orthorhombic Co9Tm2Li6BaO21 (space group Cmc2_1, No. 36) by ML-r2SCAN+U and HSE06 -> static εr 12.9
cubic In4Be3Lu4Ge4O23 (space group Fd-3m, No. 227) by ML-r²SCAN -> static εr 15.7
monoclinic TaSrF7 (space group P2_1/m, No. 11) by ML-r2SCANh -> static εr 8.7
MgZnB4IrO10 (space group P21/m) by ML-PBEsol+U -> static εr 10.1
CaLaAtMoO6 (space group Pc) by ML-r2SCAN+U and HSE06 -> static εr 23.2
CuPaS3 (space group Cmcm) by ML-r2SCAN+rVV10 -> static εr 28.8
monoclinic AgNH3I (space group P2_1/m, No. 11) by ML-r²SCAN -> static εr 7.3
HgSe (space group I41/a) by ML-r²SCAN -> static εr 19.7
cubic CrPSb (space group P2_13, No. 198) by ML-r2SCAN and PBEsol+U -> static εr 31.1
trigonal AuMnSrO6 (space group P312, No. 149) by ML-r2SCAN+U and HSE06 -> static εr 13.3
tetragonal In3Zn12BP4O28 (space group P42_12, No. 90) by ML-r2SCANh -> static εr 10.9
rhombohedral Zn2SiO4 (space group R-3c, No. 167) by ML-r²SCAN -> static εr 7.1